formula; symmetry; system; functional; defect formation enthalpy ΔHf [eV]
Sb2GeTe4; R-3m; neutral Sb vacancy, Sb-rich; ML-r2SCAN+rVV10; 0.37